These calculated values have been blurred a little, so none is exact

| formula | space group | system | method | remark | result |
|---|---|---|---|---|---|
| wurtzite GaN | - | nearest-neighbour configuration of a single Li atom replacing Ga and As occupying one N site | approximate HSE06 | As_N–Li_Ga can rearrange into a lower defect | fixed-charge binding energy (q = +1) 2.99 eV |
| bulk 2H-MoS2 | - | nearest-neighbor pair of Ti on the Mo site and a F atom occupying a S site | approximate HSE06 | - | 0/-1 thermodynamic level (from VBM) 0.29 eV |
| Hf0.5Zr0.5O2 in hafnia's polar orthorhombic form, with Hf and Zr in alternate (001) planes | - | interstitial Si, q = +4 | approximate HSE06 | - | diffusion barrier (along [1 0 0]) 2 eV |
| TiO2 | I41/amd | migration of interstitial lanthanum, anatase, charge +3 | approximate r2SCAN | - | energy barrier for diffusion (excluding formation) (within the (0 0 1) plane) 1.01 eV |
| monoclinic HfO2 | - | La on Hf's site next to N on O's site | approximate HSE06 | La_Hf–N_O(+4) may not be converged; the host may rearrange around La_Hf–N_O(+3); the host may rearrange around La_Hf–N_O(+4) | E(+4/+3) − E_VBM 0.27 eV |
| corundum (Al2O3) | - | Zr at an Al site | approximate HSE06 | - | transition level above valence band (0/-1) 6.94 eV |
| 4H-SiC | - | boron atom occupying a silicon site paired with gallium substituting for silicon | approximate HSE06 | - | reaction energy gain for B_Si(-1) + Ga_Si(-1) → B_Si–Ga_Si(-2) -0.43 eV |
| β-Si3N4 | - | aluminum at a silicon site next to an extra, interstitial oxygen atom | approximate HSE06 | - | reaction energy gain for Al_Si(0) + O_i(0) → Al_Si–O_i(0) 0.91 eV |
| zinc-blende SiGe | - | V_Si-F_i complex, an ordered alloy | approximate HSE06 | v_Si–F_i(0) can rearrange into a lower defect; F_i(+1) can rearrange into a lower defect; F_i can rearrange into a lower defect | association energy for v_Si(-1) + F_i(+1) → v_Si–F_i(0) 2.19 eV |
| diamond | - | nearest-neighbour configuration of Ge substituting for C and the C monovacancy | approximate HSE06 | - | 0/-1 ionization level above the VBM 2.1 eV |
| zinc-blende GaAs | - | O on As's site next to Si on Ga's site | approximate HSE06 | - | thermodynamic +2/0 level above the valence band 0.83 eV |
| orthorhombic Si2N2O | - | O at a site normally held by N in the first coordination shell of the V_Si defect | approximate HSE06 | O_N–v_Si can rearrange into a lower defect | thermodynamic charge transition level (-1/-2) from the valence band 2.92 eV |